Properties predicted by machine learning for materials that may not exist:

1. Zn2Ge2Se3S3(100) surface in P2_1/m: ML-r2SCAN surface energy 0.16 J/m²
2. a-Co–Zr (51 at.% Co and 49 at.% Zr): ML-r2SCAN (remark: a learned potential made the glass; the modulus is about 15% above a fully relaxed glass's) Young's modulus 92 GPa
3. NaCaBiCl6 in P-31c: ML-r2SCAN+rVV10 mean electron mass 1.88 electron masses
4. Zr2Sc7Ge2SbS4 in C2/m: ML-HSE06 estimated band gap 0.00 eV
5. Li2VO2F in Cmcm: ML-r2SCAN+U shear modulus 73 GPa
6. Ba3Zn2Sb4 in C2/m: ML-r2SCAN bulk modulus 36.1 GPa
7. melt-quenched amorphous Ge–Si–Se (37 at.% Ge, 16 at.% Si and 47 at.% Se): an ML model of a learned potential density 4.10 g/cm³
8. Ti6PtSb(110) surface in Pm-3: ML-r2SCAN work function 3.41 eV
9. In0.5625Al0.0625Ga0.375As–InxAl1−xP (x = 0.875) heterointerface, (001) orientation, at the in-plane lattice constant of InP: ML-HSE06+SOC (remark: this method failed a lab check) electron barrier from the first layer into the second 0.44 eV
10. TiSi2 (021) (Cmcm) on a monoclinic Co2Al9 (001) substrate: ML-r2SCAN+rVV10 (remark: this method failed a lab check) work of separation 2.79 J/m²
11. a-ZrO2–TaNb interface: ML-r2SCAN (remark: a learned potential made the glass; this method failed a lab check) effective work function 3.92 eV
12. AlxIn1−xN (x = 0.1875)–MgxZn1−xO (x = 0.125) heterointerface, (10−10) orientation, at the in-plane lattice constant of GaN: ML-HSE06+SOC (remark: this method failed a lab check) hole barrier from the first layer into the second 0.52 eV
13. Au (111)–La2O3 (0001) interface: ML-r2SCAN+rVV10 with HSE06 band edges electron barrier 3.20 eV
14. Li3InSb2 in Ibam: ML-r2SCAN shear modulus 16.1 GPa
15. amorphous Si69Ca22Al9 oxide: ML-r2SCAN+rVV10 (remark: a learned potential made the glass) formation energy -3.09 eV/atom
16. BaMg2PdAl in P4/mmm: ML-r2SCAN bulk modulus 48.7 GPa